ML estimates for materials that may not exist (not first-principles results):

At the ML-DFT (PBEsol) level, Fe4Co3Ni (Im-3m) shows a ΔH_f of 0.04 eV/atom.
According to ML-DFT (PBEsol), Al1 Au1 Ni1 Ti1 (F-43m, cubic) has a rigidity modulus of 35.7 GPa.
According to ML-r2SCAN, quasi-harmonic to first order, Ag16 Co15 In1 Te32 (I-4, tetragonal) has a r²SCAN orientation-averaged coefficient of linear thermal expansion at 300 K of 7.3 ×10⁻⁶ K⁻¹.
At the ML-r2SCAN with HSE06 band edges level, the interface between LaRh2 and Si(110), with segregated C (remark: this method failed a lab check) shows an n-type barrier height of 0.60 eV.
At the ML-DD-r2SCANH with spin-orbit coupling level, Ba1 In2 Se5 Sr1 (Cmc2_1, orthorhombic) shows a predicted band-gap energy of 2.16 eV.
According to ML-DFT (r2SCAN), VPd2 on GaSb(001) has a specific interface energy γ_i of 0.02 J m⁻².
At the ML-r2SCAN+rVV10 level, KCd4As3 (R-3m) shows a predicted band-gap energy of 0.00 eV.
According to ML-r2SCAN, quasi-harmonic to first order, Mn1 Se1 (P6_3/mmc, hexagonal) has a r²SCAN orientation-averaged coefficient of linear thermal expansion at 300 K of 16.1 ×10⁻⁶ K⁻¹.
At the ML-r2SCAN+rVV10 level, the cubic ZnS(100)/sillenite Bi12SiO20(100) interface (remark: this method failed a lab check) shows a work of interfacial separation of 1.02 J m⁻².
According to ML-r2SCAN+rVV10 with HSE06 band edges, a cubic LaCd(111)/monoclinic MgGeO3(11-1) Schottky contact (remark: this method failed a lab check) has an n-type barrier height of 0.30 eV.
According to ML-G0W0 with spin-orbit coupling, Be2 I6 Pd1 (C2/m, monoclinic) has a predicted band-gap energy of 2.55 eV.
At the ML-DFT (r2SCAN) level, HfSiO4 covered by GaTa (remark: a learned potential made the glass; this method failed a lab check) shows an effective work function (EWF) of 4.36 eV.
At the ML-r2SCAN+D4 level, the (312) surface of La5N4Cl (C2/m) shows a workfunction of 1.93 eV.
At the ML model of a dielectric-dependent hybrid + SOC level, a Ca0.5Pb0.5SnO3/Ba0.5Sr0.5Zr0.75Hf0.25O3 heterostructure on Ca0.5Pb0.5ZrO3(001) (remark: this method failed a lab check) shows a band offset CBM(Ba0.5Sr0.5Zr0.75Hf0.25O3) − CBM(Ca0.5Pb0.5SnO3) of 1.23 eV.
At the ML-DFT (r2SCAN) level, Mn3Al13O26H10 (R-3m) shows an electronic part of the relative permittivity (ε_el) of 3.06.
At the ML-DFT (r2SCAN) level, B6 Ba7 O18 Zr1 (R-3, rhombohedral) shows an average electron effective mass of 4.0 m0.